Estimates from a network trained on simulations for real and hypothetical materials:

Crystal, Symmetry, Functional, Cohesive energy (E_coh) [eV/atom]
TiCr2Ge9, Pmm2, ML-DFT (r2SCAN), 3.82
CaH2, Pnma, ML-DFT (r2SCAN), 2.94
Zr3Mo3N8, Pmm2, ML-DFT (r2SCAN), 6.34
Ba2Pd3SiGe4, P-4m2, ML-DFT (r2SCAN), 4.26
C8H20Se2Te9, R3m, ML-r2SCAN+rVV10, 3.53
Pb2ZrMnO6, R3, ML-DFT (r2SCAN), 5.31
Co12Ga5, P2/m, ML-DFT (r2SCAN), 4.28
La3Fe2In7, Cmmm, ML-DFT (r2SCAN), 3.53
GaVZn6, P-6m2, ML-DFT (r2SCAN), 2.05
InSiS, P-3m1, ML-r2SCAN+rVV10, 3.91
Sc4SnGa3, R-3m, ML-DFT (r2SCAN), 4.09
NiMnSe3, R-3, ML-DFT (r2SCAN), 3.57
V4Ru17Te4, Amm2, ML-DFT (r2SCAN), 5.51
Ti2ZnSi4, Cmcm, ML-DFT (r2SCAN), 4.61
Nb14SnAs, Cmmm, ML-DFT (r2SCAN), 6.19
Sr24Mo8O43, P1, ML-DFT (r2SCAN), 5.61